Surrogate-model predictions

[ML-hybrid DFT (HSE06)] beta-trisilicon tetranitride, (H_{i} + Li_{Si}) complex: E_bind (Li_{Si}[3−] + H_{i}[1−] ⇌ (Li_{Si}-H_{i})[4−], positive means attraction) = -1.09 eV
[surrogate DFT (r2SCAN)] SiC (space group P63mc), Cu migration by the vacancy mechanism, 4H, on Si's site, paired with a vacancy of Si, charge 0: migration barrier = 3.75 eV
[surrogate DFT (r2SCAN)] gallium sesquioxide (space group C2/m, monoclinic), interstitial W (W_{i}) diffusion, β-phase, 2+ charge state: migration barrier = 1.14 eV
[ML-estimated hybrid DFT (HSE06)] theta-aluminum(III) oxide, (V_{O} + C_{Al}) complex: E_bind (C_{Al}[1+] + V_{O}[2+] ⇌ (C_{Al}-V_{O})[3+], positive means attraction) = 0.55 eV
[ML-hybrid DFT (HSE06)] h-boron nitride, (V_{B} + Mn_{B}) complex: E_bind (Mn_{B}[0] + V_{B}[0] ⇌ (Mn_{B}-V_{B})[0], positive means attraction) = 3.21 eV
[ML-estimated hybrid DFT (HSE06)] gallium mononitride, (Ga_{i} + Ge_{Ga}) complex: E_bind (Ge_{Ga}[1+] + Ga_{i}[1+] ⇌ (Ge_{Ga}-Ga_{i})[2+], positive means attraction) = -0.23 eV
[surrogate hybrid DFT (HSE06)] α-quartz silicon(IV) oxide (space group P3_221, trigonal), (V_{Si} + O_{Si}) complex: E_bind (O_{Si}[0] + V_{Si}[0] ⇌ (O_{Si}-V_{Si})[0], positive means attraction) = 1.77 eV
[surrogate hybrid DFT (HSE06)] o-hafnium(IV) oxide (space group Pca2_1, orthorhombic), (Ni_{i} + V_{O}) complex (remark: shallow levels aren't counted): acceptor level (0/1−) above Ev = 5.07 eV